These calculated values have been blurred a little, so none is exact

Calculations on copper at an interstitial site adjacent to lutetium at the hafnium position in monoclinic HfO2 with approximate DFT-HSE06 yield a (0/2-) CTL above the VBM of 5.34 eV.